A fitted model's guesses for possibly hypothetical materials (not calculations).

ML-HSE06 run on BaRb2O2 (P21/c) finished: high-frequency dielectric constant = 3.01
ML-r2SCAN+U and HSE06 run on BiTiNbO6 (P1) finished: high-frequency dielectric constant = 5.22
ML-HSE06 run on LaFeO3 (lanthanum iron oxide) (Pm) finished: high-frequency dielectric constant = 5.22
ML-HSE06 run on Ag3Li3P2S8 (P1) finished: high-frequency dielectric constant = 4.81
ML-HSE06 run on Cu7Al2O10 (P-1) finished: high-frequency dielectric constant = 4.50
ML-r2SCAN and r2SCAN+rVV10 run on KCsO (I4/mmm) finished: high-frequency dielectric constant = 3.33
ML-r2SCAN run on Cr2BeS4 (Fd-3m) finished: clamped-ion permittivity ε∞ computed with the r2SCAN functional = 8.4
ML-HSE06 run on Tl3BTe3 (P21/m) finished: high-frequency dielectric constant = 11.0